Estimated by a model fitted to DFT

According to surrogate r²SCAN+rVV10, Zr2Se(010)/Ni(110) has a work of separation per unit area of 4.16 J m⁻².